{"formula": "Y2(SO4)3", "sg": "Pbcn", "xc": "ML-r2SCAN", "hole density of states mass [m_e]": 13}
{"formula": "triclinic C₈H₈Ag₂N₄O₅S", "sg": "P1̄", "xc": "ML-r2SCAN+rVV10", "hole density of states mass [m_e]": 8}
{"formula": "Li2AuBr3", "sg": "Imm2", "xc": "ML-r2SCAN", "hole density of states mass [m_e]": 3.4}
{"formula": "triclinic Fe₅O₂₄TaV₆", "sg": "P1", "xc": "ML-r2SCAN+U", "hole density of states mass [m_e]": 14}
{"formula": "C15H12In2Se4O6S", "sg": "P-1", "xc": "ML-r2SCAN+rVV10", "hole density of states mass [m_e]": 7}
{"formula": "monoclinic CoO₄Te", "sg": "P2/m", "xc": "ML-r2SCAN+U+rVV10", "hole density of states mass [m_e]": 7}
{"formula": "monoclinic Al₃CoMg₆MoO₁₄Zn", "sg": "P2₁/c", "xc": "ML-r2SCAN+U", "hole density of states mass [m_e]": 7}
{"formula": "monoclinic F₄FeRb₂", "sg": "P2₁", "xc": "ML-r2SCAN+U+rVV10", "hole density of states mass [m_e]": 30}
{"formula": "orthorhombic AuCaTe₃Y", "sg": "Cmcm", "xc": "ML-r2SCAN+rVV10", "hole density of states mass [m_e]": 0.6}
{"formula": "Sr3CaTi4O12", "sg": "C2", "xc": "ML-r2SCAN", "hole density of states mass [m_e]": 5}
{"formula": "NaGa3(SeO3)2F6", "sg": "P63mc", "xc": "ML-r2SCAN", "hole density of states mass [m_e]": 15}
{"formula": "Sr2PI", "sg": "R-3m", "xc": "ML-r2SCAN+rVV10", "hole density of states mass [m_e]": 8}
{"formula": "HgPuF6", "sg": "R-3m", "xc": "ML-r2SCAN", "hole density of states mass [m_e]": 9}
{"formula": "rhombohedral AgMo₂Na₃O₈", "sg": "R3̄m", "xc": "ML-r2SCAN", "hole density of states mass [m_e]": 21}
{"formula": "Al2RuVO6", "sg": "P1", "xc": "ML-r2SCAN+U", "hole density of states mass [m_e]": 6}
{"formula": "monoclinic Na₂Se₆Th₂V", "sg": "C2/m", "xc": "ML-r2SCAN+rVV10", "hole density of states mass [m_e]": 12}
{"formula": "monoclinic Mg₂PaS₆Tl₃", "sg": "C2/m", "xc": "ML-r2SCAN", "hole density of states mass [m_e]": 1.0}
{"formula": "Y4Cu2O7", "sg": "C2/m", "xc": "ML-r2SCAN", "hole density of states mass [m_e]": 10}
{"formula": "SrAgCrSe3", "sg": "P21/m", "xc": "ML-r2SCAN+rVV10", "hole density of states mass [m_e]": 1.2}
{"formula": "NaBiWO4(SO4)", "sg": "I-4", "xc": "ML-r2SCAN", "hole density of states mass [m_e]": 3.6}
{"formula": "K2(HgH)(SeH)", "sg": "Pm", "xc": "ML-r2SCAN", "hole density of states mass [m_e]": 3.5}
{"formula": "triclinic F₆Ge₁₀H₁₂NO₂P", "sg": "P1̄", "xc": "ML-r2SCAN+rVV10", "hole density of states mass [m_e]": 4}
{"formula": "monoclinic CrO₈SrZr₃", "sg": "C2/m", "xc": "ML-r2SCAN+U", "hole density of states mass [m_e]": 14}
{"formula": "Zn2TeSe", "sg": "Pnnm", "xc": "ML-r2SCAN", "hole density of states mass [m_e]": 0.8}
{"formula": "TbCuSnTe3", "sg": "Pnma", "xc": "ML-r2SCAN+rVV10", "hole density of states mass [m_e]": 1.0}
{"formula": "monoclinic AgBr₃I₃LiOs", "sg": "Cc", "xc": "ML-r2SCAN+rVV10", "hole density of states mass [m_e]": 3.0}
{"formula": "Ca3AsP", "sg": "Cmmm", "xc": "ML-r2SCAN+rVV10", "hole density of states mass [m_e]": 1.0}
{"formula": "monoclinic Ag₃F₆I₂P", "sg": "C2/m", "xc": "ML-r2SCAN", "hole density of states mass [m_e]": 1.9}
{"formula": "monoclinic CrCu₂Gd₂S₈TiTl", "sg": "P2₁", "xc": "ML-r2SCAN", "hole density of states mass [m_e]": 2.3}
{"formula": "monoclinic CNd₂O₆Sb", "sg": "P2₁/c", "xc": "ML-r2SCAN", "hole density of states mass [m_e]": 5}
{"formula": "trigonal CeF₆Ra", "sg": "P3̄1c", "xc": "ML-r2SCAN+U", "hole density of states mass [m_e]": 14}
{"formula": "trigonal CdF₆TlY", "sg": "P3", "xc": "ML-r2SCAN", "hole density of states mass [m_e]": 5}